A fitted model's guesses for materials that may not exist (not simulated directly).

interface of PbSnO₃ with BiInO₃ on a (001) Ba₀.₅Sr₀.₅TiO₃ substrate
functional: an ML model of a dielectric-dependent hybrid with spin–orbit coupling
remark: this method failed a lab check
hole barrier from the first layer into the second: -0.31 eV

AlSb/InP on InAs(001)
functional: ML-HSE06 with spin–orbit coupling
remark: this method failed a lab check
electron barrier from the first layer into the second: -0.93 eV

LaTeF (P63/mmc), (0001) surface, from the bulk band edges
functional: ML-DFT-HSE06
ionization potential: 4.61 eV

Tb₆MgHgS₁₂ (Fmm2, No. 42)
functional: ML-r²SCAN+rVV10
remark: without LO-TO splitting
highest zone-center phonon frequency: 384 cm⁻¹

Ba2CoTeO6 (C2/m)
functional: ML-DFT-HSE06
estimated band gap: 3.51 eV

MgTi4Te8 (R-3m)
functional: ML-DFT-HSE06
estimated band gap: 0.00 eV

MgWO₄(1̄11) with an AgMg(110) overlayer
functional: ML-r²SCAN+rVV10
remark: this method failed a lab check
work of separation: 0.99 J/m²

amorphous As40In10Te14Si36
functional: ML-r²SCAN with HSE06's shift
remark: a learned potential made the glass; this method failed a lab check
estimated Tauc gap: 0.88 eV